Output of a DFT surrogate for materials that may not exist (not first-principles results)

We ran ML-HSE06 on a learned potential's paths on Pb vacancy hopping in PbMoO3 (space group Amm2) (ion charge: 2, path: the easiest) and found that its diffusion barrier is 2.3 eV.